Formula	Symmetry	Method	Remark	Result
Si0.96875Ge0.03125–Si0.25Ge0.75 heterointerface, strained to GaAs (110)	-	ML-HSE06 with spin–orbit coupling	this method failed a lab check	E_c(Si0.25Ge0.75) - E_c(Si0.96875Ge0.03125) 0.43 eV
Ga2Se5(1 0 2) slab	C2, monoclinic	ML-DFT (r2SCAN)	-	ionisation energy 5.71 eV
YGaAu3Ca	Cmcm, orthorhombic	ML-DFT (r2SCAN)	-	formation energy from the elements -0.79 eV/atom
Ga3Hg2La(0 1 0) slab	Cmcm, orthorhombic	ML-DFT (PBEsol)	-	work function 4.19 eV